Tl6CdI2Br6 (space group Fm-3m, No. 225) | ML-r2SCAN+rVV10 | hole mass: 0.7 m_e